Predictions of a model fitted to DFT for known or invented materials (not first-principles results):

K5CuO2S (space group P4/mmm) by ML-r2SCAN => total (electronic + ionic) dielectric constant 8.0
Ti4In7Co4BiO24 (space group R3m, rhombohedral) by ML-r²SCAN+U => m_h* 8.9 mₑ
glassy H38W20Cu34O8 (2.206 g/cm3) by ML-r²SCAN+rVV10 (remark: a learned potential made the glass) => energy of formation from the elements 0.07 eV per atom
Ba2UCu3AuSe6 (space group Pm) by ML-r2SCAN => m_h* 1.97 mₑ
In0.3125Ga0.6875P/In0.5Al0.5As0.5625P0.4375, strained to GaAs (001) by ML-HSE06+SOC (remark: this method failed a lab check) => hole barrier from In0.3125Ga0.6875P into In0.5Al0.5As0.5625P0.4375 -0.06 eV
amorphous Be0.8In0.2O1.1 on GaAs by ML-r²SCAN with hybrid band edges (remark: a learned potential made the glass; this method failed a lab check) => electron barrier from GaAs into Be0.8In0.2O1.1 1.02 eV
Sr3Au4O12 (strontium gold oxide) (space group Im-3m, cubic), (210) surface plane by ML-r2SCAN => surface energy 0.78 J/m^2
Sm-Pd-Al compound SmPd2Al3 (space group P6/mmm, hexagonal) by ML-r2SCAN => modulus of rigidity (G) 68 GPa
In0.5Al0.5As0.8125Sb0.1875/In0.25Al0.25Ga0.5As0.3125Sb0.6875, strained to InP (001) by ML-HSE06+SOC (remark: this method failed a lab check) => electron barrier from In0.5Al0.5As0.8125Sb0.1875 into In0.25Al0.25Ga0.5As0.3125Sb0.6875 0.23 eV
HgCdOS (space group R3m, rhombohedral) by ML-HSEsol => total (electronic + ionic) dielectric constant 13.2
Mg (space group P6/mmm, hexagonal), dilute solid solution of manganese by ML-r2SCAN => solution enthalpy referenced to the pure solute element 0.39 eV
P63/mmc MoTe2(0001) on Fd-3m C(111) by ML-r²SCAN+rVV10 with HSE06 band edges => hole barrier from MoTe2 into C 1.01 eV